| Crystal | Space group | Case | Method | Work function [eV] |
|---|---|---|---|---|
| Ga₃Al | P6₃/mmc, No. 194 | (101̄0) slab | ML-r²SCAN | 4.2 |
| ZrCo₉Sn₃Te₆S | Cmcm, No. 63 | (100) slab | ML-r²SCAN | 4.6 |
| TaCuGe | Pnma, No. 62 | (112) slab | ML-PBEsol | 4.7 |
| Zn3SbTe2 | Immm | (001) surface | ML-RPBE | 4.7 |